Surrogate-model predictions

Crystal  Method  Remark  Ideal work of separation [J/m^2]
tetragonal dihafnium silicide (211) with a cubic Co2FeAl(100) overlayer  ML-r²SCAN+rVV10  -  4.19
P21/m ZrTe3(001) on Cmcm BaZnOS(110)  ML-r²SCAN+rVV10  this method failed a lab check: work of separation  0.51
Fm-3m DyH2(111) on Pnma PdSi(111)  ML-r²SCAN+rVV10  -  2.22
gold(001) bonded to B-terminated aluminium diboride-structured scandium diboride (11−21)  ML-r²SCAN+rVV10  this method has passed no lab check, and failed one on pairs that react  2.79
cubic YRh2(100) with a monoclinic zirconium tritelluride (001) overlayer  ML-r²SCAN+rVV10  -  1.72
cubic zinc telluride (111)B with a rhombohedral RbLaSe2(0001) overlayer  ML-r²SCAN+rVV10  -  0.47
I4/mmm Pa(110) on Cmcm SrSn(111)  ML-r²SCAN+rVV10  -  1.79
Fm-3m TaC(100) on Fm-3m LuN(100)  ML-r²SCAN+rVV10  this method failed a lab check: work of separation  1.09
P63/mmc Ti2AlN(0001) on R-3c InF3(10-14)  ML-r²SCAN+rVV10  this method failed a lab check: work of separation  3.96
orthorhombic nickel monoboride (010) with a hexagonal niobium gallium carbide (10-10) overlayer  ML-r²SCAN+rVV10  -  2.22
monoclinic zirconium tritelluride (001) with a rhombohedral Ti8C5(01-12) overlayer  ML-r²SCAN+rVV10  -  1.89
P21/m HfS3(001) on Fd-3m Ge(110)  ML-r²SCAN+rVV10  -  0.48
Pm-3m BaMoO3(111) on R-3m PdCoO2(0001)  ML-r²SCAN+rVV10  -  5.22
orthorhombic Ca3AsN(100) with a cubic zinc selenide (110) overlayer  ML-r²SCAN+rVV10  -  0.97
cubic terbium nitride (100) with a tetragonal CZTS(001) overlayer  ML-r²SCAN+rVV10  -  1.48
barium(110) bonded to Si-terminated W5Si3-structured pentamolybdenum trisilicide (110)  ML-r²SCAN+rVV10  this method has passed no lab check, and failed one on pairs that react  1.9